Rough figures, taken from calculations and perturbed at random

{"formula": "2H-WSe2", "sg": "P63/mmc", "case": "P on the Se sublattice with the V_W defect as its nearest neighbour", "xc": "approximate HSE06", "remark": "P_Se–v_W(0) can rearrange into a lower defect; P_Se–v_W can rearrange into a lower defect", "neutral-state association energy [eV]": 0.86}
{"formula": "diamond cubic Si", "case": "Se on Si's site next to a vacancy of Si", "xc": "approximate HSE06", "binding energy when E_F lies at mid-gap [eV]": 2.36}
{"formula": "cubic In2O3", "case": "N_O-Zn_In pair", "xc": "approximate HSE06", "binding energy (Fermi level at mid-gap) [eV]": 2.34}
{"formula": "diamond (C)", "case": "P_C-S_C complex", "xc": "approximate HSE06", "remark": "P_C–S_C(+3) may not be converged", "binding energy for E_F pinned at the valence band's top [eV]": -3.09}
{"formula": "ZrSiO4", "sg": "I41/amd", "case": "extra, interstitial H atom paired with a H atom at an interstitial site", "xc": "approximate HSE06", "binding energy (positive if they attract) (H_i(-1) + H_i(+1) → H_i–H_i(0)) [eV]": 1.61}
{"formula": "beta-Ga2O3", "sg": "C2/m", "case": "complex of iron at a gallium site and a Mg_Ga substitution", "xc": "approximate HSE06", "complex binding energy, Fe_Ga(+1) + Mg_Ga(0) → Fe_Ga–Mg_Ga(+1) [eV]": 0.43}
{"formula": "tetragonal SrTiO3", "sg": "I4/mcm", "case": "vacant Ti site as a nearest neighbour of a single F atom replacing O", "xc": "approximate HSE06", "remark": "sensitive to the host's soft mode; the perfect host can distort, which the reference lacks; F_O–v_Ti can rearrange into a lower defect; v_Ti can rearrange into a lower defect", "pair binding energy (F_O(+1) + v_Ti(-4) → F_O–v_Ti(-3)) [eV]": 0.85}
{"formula": "wurtzite GaN", "case": "nearest-neighbour configuration of the As-on-N substitution and the Cd-on-Ga substitution", "xc": "approximate HSE06", "remark": "As_N–Cd_Ga can rearrange into a lower defect", "complex binding energy for total charge -1 [eV]": -0.16}